Surrogate-model predictions

| crystal | method | remark | result |
|---|---|---|---|
| ScRh$_3$ (111)/ScGe (010) junction | estimated r²SCAN+rVV10 | - | ideal work of separation (W$_{sep}$) 3.09 J/m^2 |
| PdAs$_2$ (110)/Ta$_5$Ge$_3$ (110) junction | estimated r²SCAN+rVV10 | - | ideal work of separation (W$_{sep}$) 3 J/m^2 |
| CaAg (001)/InF$_3$ (01$\bar{1}$2) junction | estimated r²SCAN+rVV10 | this method failed a lab check: work of separation | ideal work of separation (W$_{sep}$) 2.63 J/m^2 |
| Cu(001) on BaWO4(001) (scheelite structure) | estimated r²SCAN+rVV10 | this method failed a lab check: a work of adhesion's change between two substrates | separation work 0.72 J/m^2 |
| TaNi$_2$ (001)/Pd (111) junction | estimated r²SCAN+rVV10 | - | ideal work of separation (W$_{sep}$) 4.41 J/m^2 |
| CoPt (001)/RbDyO$_2$ (10$\bar{1}$1) junction | estimated r²SCAN+rVV10 | this method failed a lab check: work of separation | ideal work of separation (W$_{sep}$) 0.6 J/m^2 |
| Fm-3m Ac(100) on P6/mmm ScB2(0001) | estimated r²SCAN+rVV10 | - | ideal work of separation (W$_{sep}$) 3.79 J/m^2 |
| R-3m PdCoO2(0001) on P63mc MgTe(11-20) | estimated r²SCAN+rVV10 | this method failed a lab check: work of separation | ideal work of separation (W$_{sep}$) 2.1 J/m^2 |
| Pnma Co2Si(101) on P4/mbm Ta3B2(111) | estimated r²SCAN+rVV10 | - | ideal work of separation (W$_{sep}$) 5.46 J/m^2 |
| Pm-3m TiRu(110) on P4/mmm CoPt(100) | estimated r²SCAN+rVV10 | - | ideal work of separation (W$_{sep}$) 4.75 J/m^2 |
| W (110)–LiF (110) interface | estimated r²SCAN+rVV10 | this method failed a lab check: a work of adhesion's change between two substrates | separation work 0.69 J/m^2 |
| I4/m Zr5Te4(110) on I-42d AgGaS2(110) | estimated r²SCAN+rVV10 | this method failed a lab check: work of separation | ideal work of separation (W$_{sep}$) 0.66 J/m^2 |
| K$_2$SnCl$_6$ (100)/NdPdBi (110) junction | estimated r²SCAN+rVV10 | - | ideal work of separation (W$_{sep}$) 0.78 J/m^2 |
| YSi (001)/SrIn$_2$P$_2$ (0001) junction | estimated r²SCAN+rVV10 | this method failed a lab check: work of separation | ideal work of separation (W$_{sep}$) 1.71 J/m^2 |
| Fe (110)/HfB$_{12}$ (100) junction | estimated r²SCAN+rVV10 | - | ideal work of separation (W$_{sep}$) 4.84 J/m^2 |
| BaNb$_4$O$_6$ (001)/Li (111) junction | estimated r²SCAN+rVV10 | - | ideal work of separation (W$_{sep}$) 1.98 J/m^2 |
| ZrW$_2$ (111)/RuO$_2$ (101) junction | estimated r²SCAN+rVV10 | - | ideal work of separation (W$_{sep}$) 5.5 J/m^2 |
| Co$_2$FeSi (100)/Ta (110) junction | estimated r²SCAN+rVV10 | - | ideal work of separation (W$_{sep}$) 4.94 J/m^2 |
| YH$_2$ (111)/NdZn (110) junction | estimated r²SCAN+rVV10 | - | ideal work of separation (W$_{sep}$) 1.46 J/m^2 |
| Ni$_3$Sn$_4$ (001)/NiB (111) junction | estimated r²SCAN+rVV10 | - | ideal work of separation (W$_{sep}$) 2.33 J/m^2 |
| Cu$_3$Al (001)/SrCaGe (001) junction | estimated r²SCAN+rVV10 | this method failed a lab check: work of separation | ideal work of separation (W$_{sep}$) 1.83 J/m^2 |
| ZrTe$_2$ (0001)/β-W (111) junction | estimated r²SCAN+rVV10 | - | ideal work of separation (W$_{sep}$) 2.23 J/m^2 |
| CoSi (100)/VTc (100) junction | estimated r²SCAN+rVV10 | - | ideal work of separation (W$_{sep}$) 5.14 J/m^2 |
| PdCoO$_2$ (01$\bar{1}$2)/NiSi (001) junction | estimated r²SCAN+rVV10 | - | ideal work of separation (W$_{sep}$) 2.53 J/m^2 |
| Co$_2$Al$_9$ (011)/6H SiC (0001)B junction | estimated r²SCAN+rVV10 | this method failed a lab check: work of separation | ideal work of separation (W$_{sep}$) 3.51 J/m^2 |
| Pd$_2$B (010)/Co$_2$FeAl (110) junction | estimated r²SCAN+rVV10 | - | ideal work of separation (W$_{sep}$) 3.43 J/m^2 |
| CrO$_2$ (100)/TiAl (110) junction | estimated r²SCAN+rVV10 | - | ideal work of separation (W$_{sep}$) 3.61 J/m^2 |
| Hf (0001)–SrF$_2$ (110) interface | estimated r²SCAN+rVV10 | this method failed a lab check: a work of adhesion's change between two substrates | separation work 0.89 J/m^2 |
| ScPd$_3$ (110)/BaO (100) junction | estimated r²SCAN+rVV10 | this method failed a lab check: work of separation | ideal work of separation (W$_{sep}$) 1.74 J/m^2 |
| I41/amd Sn(100) on P6/mmm MgB2(10-11) | estimated r²SCAN+rVV10 | - | ideal work of separation (W$_{sep}$) 1.41 J/m^2 |
| Nb$_4$O$_5$ (100)/NbIr$_3$ (110) junction | estimated r²SCAN+rVV10 | - | ideal work of separation (W$_{sep}$) 4.66 J/m^2 |
| Pm-3m AuZn(110) on I41md NbP(103) | estimated r²SCAN+rVV10 | - | ideal work of separation (W$_{sep}$) 1.98 J/m^2 |